Estimated by a model fitted to DFT

Crystal; Theory; Remark; Work of separation W_sep [J/m²]
ScPt3(110) [Pm-3m] covered by SrRuO3(010) [Pnma]; ML-estimated r2SCAN+rVV10; -; 2.9
Nb3Ge(100) [Pm-3n] covered by LiGa(111) [Fd-3m]; ML-estimated r2SCAN+rVV10; -; 2.2
Na2O(111) [Fm-3m] covered by Li(111) [Im-3m]; ML-estimated r2SCAN+rVV10; this method failed a lab check: work of separation; 0.7
Sr3As4(110) [Fdd2] covered by PaAs2(001) [P4/nmm]; ML-estimated r2SCAN+rVV10; this method failed a lab check: work of separation; 0.8
P63/mmc Re(0001) on Fm-3m LaSe(100); ML-estimated r2SCAN+rVV10; -; 2.1
K2Se(111) [Fm-3m] covered by Ge(111) [Fd-3m]; ML-estimated r2SCAN+rVV10; -; 0.4
Zr2Ni(101) [I4/mcm] covered by MoO2(100) [P4_2/mnm]; ML-estimated r2SCAN+rVV10; -; 3.6
NbAu2(10-10) [P6/mmm] covered by Bi(01-12) [R-3m]; ML-estimated r2SCAN+rVV10; -; 2.6
SrCaSi(001) [Pnma] covered by As2Te3(001) [C2/m]; ML-estimated r2SCAN+rVV10; -; 1.4
La(001)/Y2Si2O7(110) stack; ML-estimated r2SCAN+rVV10; this method failed a lab check: a work of adhesion's change between two substrates; 1.2
Pbcn Mo2C(111) on P63/mmc VP(10-10); ML-estimated r2SCAN+rVV10; -; 3.4
Hf(0001) [P6_3/mmc] covered by K(110) [Im-3m]; ML-estimated r2SCAN+rVV10; -; 0.9
ScPtSb(110) [F-43m] covered by YMg(110) [Pm-3m]; ML-estimated r2SCAN+rVV10; this method failed a lab check: work of separation; 2.2
Mo3B2(100) [P4/mbm] covered by Mo2C(111) [Pbcn]; ML-estimated r2SCAN+rVV10; -; 5.1
Rh2P(111) [Fm-3m] covered by ScGe(010) [Cmcm]; ML-estimated r2SCAN+rVV10; -; 2.6
FePd(001) [P4/mmm] covered by Ti2AlC(0001) [P6_3/mmc]; ML-estimated r2SCAN+rVV10; -; 4.4
Zr2InN(0001) [P6_3/mmc] covered by LaPd3(111) [Pm-3m]; ML-estimated r2SCAN+rVV10; -; 3.3
MgBr2(0001) [P-3m1] covered by CoAl(110) [Pm-3m]; ML-estimated r2SCAN+rVV10; this method failed a lab check: work of separation; 0.2
Si(111) [Fd-3m] covered by LaTe(100) [Fm-3m]; ML-estimated r2SCAN+rVV10; this method failed a lab check: work of separation; 2.1
BaAg5(0001) [P6/mmm] covered by TiRu(100) [Pm-3m]; ML-estimated r2SCAN+rVV10; -; 2.7
Hf(0001) on Ti-ended PbTiO3(100) (tetragonal perovskite structure); ML-estimated r2SCAN+rVV10; this method failed a lab check: a work of adhesion's change between two substrates; 3.1
Pd(100) [Fm-3m] covered by Ta2B(101) [I4/mcm]; ML-estimated r2SCAN+rVV10; -; 5.3
GeO2(10-10) [P3_121] covered by MnAl(001) [P4/mmm]; ML-estimated r2SCAN+rVV10; this method failed a lab check: work of separation; 3
P4/nmm ThOS(001) on I-42m Cu2HgSiTe4(001); ML-estimated r2SCAN+rVV10; -; 0.4